| Compound | Space group | Case | Method | Remark | Result |
|---|---|---|---|---|---|
| Nb6Si2O11 | R-3m | N on O's site, in the growth that favours it most | ML-r2SCAN with HSE06 band edges | further charges may be stable | defect formation energy at mid-gap 0.74 eV |
| MgHgTe2 | P3m1 | Sb on Te's site, in the growth that favours it most | ML-r2SCAN+rVV10 with HSE06 band edges | further charges may be stable | defect formation energy at mid-gap 1.01 eV |
| K2LiBS3 | C2 | K on S's site, in the growth that favours it most | ML-r2SCAN+rVV10 with HSE06 band edges | further charges may be stable | defect formation energy at mid-gap 3.03 eV |
| Cu₂CdGeTe₃S | No. 8 | V_Te, under the most favorable growth conditions for the defect | ML-r2SCAN with HSE06 band edges | further charges may be stable | defect formation energy at mid-gap 1.65 eV |
| Fr4PoTe2Pt2Se4 | C2/c | As on Se's site | an ML model of the study of a defect (r2SCAN+rVV10, against HSE06's band edges) | further charges may be stable | energy of formation of the defect with the Fermi energy at the gap centre, in the growth limit that favours it 0.89 eV |
| ordered CdTe₀.₅Se₀.₅ | No. 122 | Li_Cd, under the most favorable growth conditions for the defect | ML-r2SCAN+rVV10 with HSE06 band edges | further charges may be stable | defect formation energy at mid-gap 0.43 eV |
| Bi₂TeS₂ | No. 160 | Te_Bi, under the most favorable growth conditions for the defect | ML-r2SCAN+rVV10 with HSE06 band edges | further charges may be stable | defect formation energy at mid-gap 0.23 eV |
| SnGeS₃ | No. 14 | Hᵢ, under the most favorable growth conditions for the defect | ML-r2SCAN+rVV10 with HSE06 band edges | further charges may be stable | defect formation energy at mid-gap 1.22 eV |
| SrCuSeF | No. 129 | I_Se, under the most favorable growth conditions for the defect | ML-r2SCAN with HSE06 band edges | further charges may be stable | defect formation energy at mid-gap 2.11 eV |
| Ca₄In₆O₁₃ | No. 45 | Arᵢ | an ML model of the study of a defect (r2SCAN, against HSE06's band edges) | further charges may be stable | energy of formation of the defect with the Fermi energy at the gap centre, in the growth limit that favours it 3.30 eV |
| K₃Bi₂Br₉ | No. 164 | Sn_Bi, under the most favorable growth conditions for the defect | ML-r2SCAN+rVV10 with HSE06 band edges | further charges may be stable | defect formation energy at mid-gap 0.37 eV |
| aluminum orthovanadate (AlVO₄) | No. 2 | Mo_V, under the most favorable growth conditions for the defect | ML-r2SCAN with HSE06 band edges | further charges may be stable | defect formation energy at mid-gap -0.40 eV |
| InSrP₃ | No. 62 | Si_P, under the most favorable growth conditions for the defect | ML-r2SCAN with HSE06 band edges | further charges may be stable | defect formation energy at mid-gap 1.15 eV |
| Mg₂Cr₄GaSe₈S | No. 12 | Se_Cr, under the most favorable growth conditions for the defect | ML-r2SCAN+rVV10 with HSE06 band edges | further charges may be stable | defect formation energy at mid-gap 2.16 eV |
| BeCdSi₂P₄ | No. 82 | Nd_Cd, under the most favorable growth conditions for the defect | ML-r2SCAN with HSE06 band edges | further charges may be stable | defect formation energy at mid-gap 2.35 eV |
| AlSiP₃ | No. 62 | V_Al, under the most favorable growth conditions for the defect | ML-r2SCAN+rVV10 with HSE06 band edges | further charges may be stable | defect formation energy at mid-gap 2.50 eV |
| ordered Ba₀.₅Ca₀.₅O | No. 62 | La_Ca, under the most favorable growth conditions for the defect | ML-r2SCAN with HSE06 band edges | further charges may be stable | defect formation energy at mid-gap -1.13 eV |
| calcium indium sulfide (CaIn₂S₄) | No. 227 | Ni_Ca, under the most favorable growth conditions for the defect | ML-r2SCAN with HSE06 band edges | further charges may be stable | defect formation energy at mid-gap 0.53 eV |
| ScInS₂ | No. 194 | V_In, under the most favorable growth conditions for the defect | ML-r2SCAN+rVV10 with HSE06 band edges | further charges may be stable | defect formation energy at mid-gap -0.31 eV |
| CdZn2BeTe4 | P-1 | Sc on Be's site, in the growth that favours it most | ML-r2SCAN+rVV10 with HSE06 band edges | further charges may be stable | defect formation energy at mid-gap 1.38 eV |
| NaTlBr4 | P21/c | interstitial N | an ML model of the study of a defect (r2SCAN+rVV10, against HSE06's band edges) | further charges may be stable | energy of formation of the defect with the Fermi energy at the gap centre, in the growth limit that favours it 4.07 eV |
| ordered BeGe₀.₅Si₀.₅P₂ | No. 82 | Ta_Be, under the most favorable growth conditions for the defect | ML-r2SCAN with HSE06 band edges | further charges may be stable | defect formation energy at mid-gap 2.73 eV |
| GaAsO4 | I41md | interstitial In | an ML model of the study of a defect (r2SCAN, against HSE06's band edges) | further charges may be stable | energy of formation of the defect with the Fermi energy at the gap centre, in the growth limit that favours it 3.04 eV |
| ordered Sr₀.₅Ca₀.₅CO₃ | No. 26 | Li_Ca, under the most favorable growth conditions for the defect | ML-r2SCAN with HSE06 band edges | further charges may be stable | defect formation energy at mid-gap -0.49 eV |